# Learned estimates of DFT results for possibly hypothetical materials

potassium platinum tin sulfide (K₂Pt₃SnS₆) in R3̄m, rhombohedral by ML-r²SCAN+rVV10 => Young's modulus E 45 GPa
intermetallic Fe₄AlHf in P4/mmm, tetragonal by ML-r²SCAN => Young's modulus E 164 GPa
gallium aluminum chromium oxide (Ga₁₄AlCrO₂₄) in P1, triclinic by ML-r²SCAN => Young's modulus E 237 GPa
manganese copper iridium silicide (Mn₇CuIr₁₆Si₈) in Fm3̄m, cubic by ML-r²SCAN => Young's modulus E 272 GPa
Y₃Se₃Ga₈ in Cm, monoclinic by ML-PBEsol => Young's modulus E 91 GPa
intermetallic Pt₂AuBi₄ in Fd3̄m, cubic by ML-r²SCAN => Young's modulus E 47 GPa
intermetallic Zr₈SrCa₂ in C2/m, monoclinic by ML-r²SCAN => Young's modulus E 64 GPa
C₅H₅OCl₃ in P1̄, triclinic by ML-r²SCAN+rVV10 => Young's modulus E 14 GPa